## Lu2Te3 (space group R-3c), (0001) surface
an ML model of the study of adsorption in HSE06+D4 (starting from r2SCAN's structures) results
adsorption energy ΔE_S calculated with HSE06+D4: 0.64 eV

## trigonal ZrHf₂C₃ (space group P-3m1, #164), (10-12) surface plane
an ML model of the study of adsorption in HSE06+D4 (starting from r2SCAN's structures) results
adsorption energy ΔE_S calculated with HSE06+D4: -1.51 eV

## monoclinic Rh₂SrSe₄ (space group P2₁/m, #11), (101) surface plane
an ML model of the study of adsorption in HSE06+D4 (starting from r2SCAN+rVV10's structures) results
CO adsorption energy (HSE06+D4): -1.67 eV

## AcSeTl (space group P-62m), (10-10) surface
ML-RPBE results
adsorption energy of atomic hydrogen at the GGA-RPBE level: -0.14 eV

## orthorhombic Al₅Ir₂Ho (space group Immm, #71), (100) surface plane
ML-r2SCAN results
E_ads(F) from r2SCAN: -2.31 eV

## cubic HfPuRa₂Se₆ (space group Fm-3m, #225), (111) surface plane
ML-r2SCAN results
energy of adsorption of OH (r²SCAN meta-GGA): -0.39 eV

## Si15AgZn4 (space group P42/mnm), (211) surface
ML-r2SCAN results
energy of adsorption of CO (r²SCAN meta-GGA): -0.92 eV

## cubic ordered Ba₀.₇₅Ca₀.₂₅TiO₃ (space group Im-3m, #229), (310) surface plane
ML-RPBE results
HCOO adsorption energy using the revised PBE functional of Hammer, Hansen and Nørskov: -0.47 eV

## trigonal Fe₃La₂ (space group P-3m1, #164), (20-21) surface plane
an ML model of the study of adsorption in HSE06+D4 (starting from r2SCAN+rVV10's structures) results
CO adsorption energy (HSE06+D4): -2.45 eV

## HfW2Mn9 (space group R-3m), (01-12) surface
ML-RPBE results
OOH adsorption energy using the revised PBE functional of Hammer, Hansen and Nørskov: 1.99 eV

## cubic YS₇ (space group Fm-3m, #225), (111) surface plane
an ML model of the study of adsorption in HSE06 (starting from r2SCAN's structures) results
ΔE_H* (HSE06): -0.26 eV

## GdRhIn2 (space group Cmcm), (100) surface
ML-RPBE results
CH₃ adsorption energy using the revised PBE functional of Hammer, Hansen and Nørskov: 0.81 eV